Surrogate-model predictions

## monoclinic HfO2 in P21/c, In on Hf's site next to a vacancy of Hf
ML-HSE06 results
binding energy E_b (neutral defects, positive means attraction): 0.8 eV

## 4H-SiC in P6₃mc, no. 186, nitrogen-lithium pair (N_C–Liᵢ)
estimated HSE06 results
binding energy E_b ((N_C–Liᵢ) (q = 0) formed from N_C (q = +1) + Liᵢ (q = -1), positive means attraction): 1.18 eV

## GaN, silicon-beryllium pair (Si_Ga–Beᵢ)
surrogate HSE06 results
binding energy E_b ((Si_Ga–Beᵢ) (q = +3) formed from Si_Ga (q = +1) + Beᵢ (q = +2), positive means attraction): -0.97 eV